Crystal & Symmetry & Theory & Remark & Highest Γ-point phonon frequency [cm⁻¹] \\
\hline
TiSb2 & Pnma, orthorhombic & ML-DFT-r2SCAN & without LO-TO splitting & 251 \\